# Values estimated by a neural network for materials that may not exist

- Na4MgP2 in R-3m: ML-HSE high-frequency dielectric constant 5.28
- Ca3Al2As4 in Pnma: ML-HSEsol high-frequency dielectric constant 8.5
- RbBaFe3O6 in C222_1: ML-HSE high-frequency dielectric constant 3.62
- KRb5Br6 in P3m1: ML-r²SCAN r2SCAN high-frequency relative permittivity 2.40
- Sr3MgZn3O7 in P21/m: ML-HSE high-frequency dielectric constant 3.52
- Pa2GaPdO6 in C2/m: ML-HSE06, on the structure from r2SCANh ε∞ (HSE06) 5.85
- LaSc2AgSe4S in P2/m: ML-HSE06, on the structure from r2SCAN+rVV10 ε∞ (HSE06) 8.01
- Li8Al8Ge7C in P2_1: ML-r²SCAN high-frequency dielectric constant 13.7
- MgSb2 in Pna2_1: ML-r2SCAN and r2SCAN+rVV10 high-frequency dielectric constant 9.7
- Zr3TiO8 in P1: ML-r2SCANh high-frequency dielectric constant 4.96
- K4Li5(AlO3)3 in C2/c: ML-r²SCAN high-frequency dielectric constant 2.66
- Cs4BeGa2SnO8 in C2: ML-r²SCAN high-frequency dielectric constant 3.17
- LiAlTe2 in P312: ML-HSE06, on the structure from r2SCAN ε∞ (HSE06) 5.38
- Na3PtH7 in P4_2/mnm: ML-HSE high-frequency dielectric constant 3.12
- Sm(NH3)Br3 in P-1: ML-r2SCAN and r2SCAN+rVV10 high-frequency dielectric constant 3.27
- Sc3SbO7 in C222_1: ML-HSE high-frequency dielectric constant 4.00
- YGaTeO6 in P-31c: ML-HSE high-frequency dielectric constant 3.50
- Co2Si3Te3 in R-3: ML-r²SCAN r2SCAN high-frequency relative permittivity 18.8
- Ag3ScGeO5 in C2: ML-HSE06, on the structure from r2SCAN high-frequency dielectric constant 4.65
- ordered MgTe0.2Se0.4S0.4 in I-4m2: ML-HSE high-frequency dielectric constant 4.26
- Sc2TeO6 in I4_1: ML-HSE high-frequency dielectric constant 3.82
- CaGaAl3ON4 in R3m: ML-r²SCAN r2SCAN high-frequency relative permittivity 4.36
- Na3InO3 in Pnma: ML-r²SCAN r2SCAN high-frequency relative permittivity 3.11
- NaNbO3 in I4_1: ML-r2SCAN and r2SCAN+rVV10 high-frequency dielectric constant 3.59
- Na2GaH5 in C2/c: ML-r²SCAN r2SCAN high-frequency relative permittivity 2.91
- NbSbO5 in Cc: ML-r²SCAN high-frequency dielectric constant 4.58
- ordered Cd0.5Mg0.5HfAs2 in I-4: ML-HSE high-frequency dielectric constant 9.2
- LaU3InTe2O14 in P-1: ML-HSE high-frequency dielectric constant 4.29
- LaCr3(ScO3)4 in P-1: ML-HSE06, on the structure from r2SCAN+U high-frequency dielectric constant 4.68
- AuAsO3 in Pnma: ML-HSE06, on the structure from r2SCAN high-frequency dielectric constant 3.96
- LuCrO4 in I4_122: ML-HSE high-frequency dielectric constant 4.27
- BaSrMgGeSe6 in P-1: ML-HSE high-frequency dielectric constant 5.94